Estimates, from a fitted model

Each compound, then its ML-estimated elastic constant C13 [GPa]
Rb2Mn0.02Ni0.98O2: 15.5
TiB1.182O0.788: 122
Sr2Pt3O8: 86
EuNi2Sn4Pd2: 73
Co3Ga: 132
ZrC3: 87
ZrI5: 6.0
GaAs0.8P0.2O4: 31.3
Ni3CaGe2O6: 65
Sn0.9Ba0.1FH: 13.5
SrHg2Br4: 16.1
Pb0.95Mn0.05O2H2: 13.4
LuTi2Si4: 60
Al2V: 57
Ti0.6Fe0.4O2: 136
DyNiBC (P4/nmm): 110
ScCoO3: 145
La0.9Gd0.1Ni5: 93
MnH2: 37.1
Cu2Pd: 142
RbTiNiCl7: 10.0
Mn3.4Sn0.6: 32.8
Sr0.18La1.82CuO4: 99
Fe0.3La0.7F3: 49.4